Machine-learning estimates, not calculations

estimated r²SCAN+rVV10 run on Be(0001)/TiSi-terminated Ti5Si3(0001) interface (remark: this method has passed no lab check, and failed one on pairs that react) finished: work of separation = 3 J/m²
estimated r²SCAN+rVV10 run on GaAs(110) on top of SrTiN2(001) finished: work of separation = 0.7 J/m²